Estimated by a model fitted to DFT

We ran surrogate r²SCAN+rVV10 on I4/mmm Mn2Au(103) on P-3m1 SrZn2As2(10-11) (remark: this method failed a lab check: work of separation) and found that its separation work is 1.28 J/m2. We ran surrogate r²SCAN+rVV10 on a film of HfRu(110) on KTaO3(110) (remark: this method failed a lab check: work of separation) and found that its separation work is 2.16 J/m2. We ran surrogate r²SCAN+rVV10 on P63/mmc PdTe(0001) on P63/mcm Ti5Si3(10-11) and found that its separation work is 3.56 J/m2. When a film of TiAl(110) on Pt2B(0001) is calculated with surrogate r²SCAN+rVV10, the separation work is 4.31 J/m2. When a film of Pd3B(010) on cubic ZnS(110) is calculated with surrogate r²SCAN+rVV10 (remark: this method failed a lab check: work of separation), the separation work is 1.18 J/m2. When a film of Sc5Ge3(10-10) on Ag2SO4(011) is calculated with surrogate r²SCAN+rVV10 (remark: this method failed a lab check: work of separation), the separation work is 2.61 J/m2. When a film of ZrAl3(101) on Ca4As2O(101) is calculated with surrogate r²SCAN+rVV10 (remark: this method failed a lab check: work of separation), the separation work is 1.49 J/m2. We ran surrogate r²SCAN+rVV10 on a film of WP2(010) on K2PtS2(011) (remark: this method failed a lab check: work of separation) and found that its separation work is 0.41 J/m2. We ran surrogate r²SCAN+rVV10 on a film of HfB12(100) on NdGa2(0001) and found that its separation work is 3.45 J/m2. When a film of MgRh2O4(100) on BaHCl(101) is calculated with surrogate r²SCAN+rVV10, the separation work is 1.65 J/m2. We ran surrogate r²SCAN+rVV10 on a film of Nb3Sn(110) on NiSb(10-10) and found that its separation work is 3.56 J/m2. When P-6m2 WC(10-10) on P4/mmm CoPt(001) is calculated with surrogate r²SCAN+rVV10, the separation work is 5.02 J/m2. When a film of FeNi3(111) on Sb(0001) is calculated with surrogate r²SCAN+rVV10, the separation work is 1.76 J/m2. When a film of cubic CdS(100) on Ga2Te5(121) is calculated with surrogate r²SCAN+rVV10, the separation work is 0.52 J/m2. We ran surrogate r²SCAN+rVV10 on a film of YbHg(100) on LaRh(010) and found that its separation work is 1.72 J/m2. We ran surrogate r²SCAN+rVV10 on a film of MgH2(110) on BaSb2O6(11-20) and found that its separation work is 1.16 J/m2. We ran surrogate r²SCAN+rVV10 on a film of Ti2O3(11-20) on SrGa4(101) and found that its separation work is 1.05 J/m2. When a film of Nb5Ge3(110) on Mg(10-11) is calculated with surrogate r²SCAN+rVV10, the separation work is 2.24 J/m2. We ran surrogate r²SCAN+rVV10 on a film of Ar(111) on K2O(111) and found that its separation work is 0.11 J/m2. We ran surrogate r²SCAN+rVV10 on a film of ZrMo2(111) on Zr3Al3C5(0001) and found that its separation work is 3.19 J/m2. When a film of InBi(001) on Ac(111) is calculated with surrogate r²SCAN+rVV10, the separation work is 1.52 J/m2. When P4/mbm Ta3B2(110) on P41212 SiO2(101) is calculated with surrogate r²SCAN+rVV10 (remark: this method failed a lab check: work of separation), the separation work is 2.72 J/m2. We ran surrogate r²SCAN+rVV10 on a film of fcc Co(110) on Rh(100) and found that its separation work is 4.33 J/m2. We ran surrogate r²SCAN+rVV10 on I-42m V3S(101) on I4/mmm Li2CN2(101) (remark: this method failed a lab check: work of separation) and found that its separation work is 0.98 J/m2.